{"formula": "Rb2Cu2SnTe4", "sg": "#42", "xc": "ML-r²SCAN+rVV10", "ΔE_f [eV/atom]": -0.55}
{"formula": "NH4ZnF3", "sg": "#115", "xc": "ML-r²SCAN+rVV10", "hole effective mass [m_0]": 2.16}
{"formula": "BeAl2C2", "sg": "#82", "xc": "ML-DFT-r2SCAN", "total (electronic + ionic) dielectric constant": 14.3}
{"formula": "ErAgS2 (101)", "sg": "#113", "xc": "ML-DFT-r2SCAN", "CO adsorption energy using the regularized-restored SCAN (r²SCAN) functional [eV]": -0.65}
{"formula": "a-Sn–In–Si–W–O (18.1 at.% Sn, 6.7 at.% In, 6 at.% Si, 2.7 at.% W and 66.4 at.% O)", "xc": "ML-r²SCAN+rVV10", "remark": "a learned potential made the glass", "E [GPa]": 101}
{"formula": "Na5AuAs2", "sg": "#166", "xc": "ML-DFT-r2SCAN", "conduction-band effective mass [m_0]": 0.242}
{"formula": "Zr5Tl6Cu6Se4S14", "sg": "#12", "case": "neutral Cu-site vacancy (V_Cu), Cu-rich", "xc": "ML-r²SCAN+rVV10", "formation energy [eV]": 0.75}
{"formula": "H2PdC6SO4", "sg": "#156", "xc": "ML-DFT-HSE06", "high-frequency dielectric constant ε_∞": 3.18}